Compound  Functional  Remark  Dielectric constant κ (static)
SiYAlMgON glass (24.2 at.% Si, 5.4 at.% Y, 4.6 at.% Al, 4.2 at.% Mg, 49.2 at.% O and 12.3 at.% N)  ML-r²SCAN  a learned potential made the glass  8.0